Neural-network predictions (not calculations).

PtBi4Sn6Ni2Se16 [P4/mmm, no. 123]; ML-r2SCAN; bulk modulus: 50.4 GPa
Nb3Bi5O15 [Pnc2, no. 30]; ML-r2SCAN+rVV10; bulk modulus: 90 GPa
Na12Li18Nb5Tl5O30 [P2/m]; ML-r2SCAN; bulk modulus: 69 GPa
Ga10Co10Mo [Fmmm]; ML-r2SCAN; bulk modulus: 171 GPa
MoF6VP2O6 [Cmc2_1, no. 36]; ML-r2SCAN+U+rVV10; bulk modulus: 38.2 GPa
Cu3SrP3 [Pm-3n, no. 223]; ML-r2SCAN; bulk modulus: 93 GPa
SmAlO3 [R-3c]; ML-r2SCAN; bulk modulus: 214 GPa
Sr2PCl [R-3m, no. 166]; ML-r2SCAN; bulk modulus: 34.2 GPa
SrUO8S2 [P-1, no. 2]; ML-r2SCAN; bulk modulus: 48.1 GPa
Tb3Sb2Te [C2/c, no. 15]; ML-r2SCAN+rVV10; bulk modulus: 68 GPa
FeAlNa4H3O7 [Cmm2, no. 35]; ML-r2SCAN; bulk modulus: 57 GPa
GdV3O9 [C2/c]; ML-r2SCAN+rVV10; bulk modulus: 34.1 GPa